Estimated by a model fitted to DFT

formula; method; work of separation [J/m²]
I41/amd TiO2(112) on P-43m Cu3TaSe4(110); ML-predicted r2SCAN+rVV10; 0.43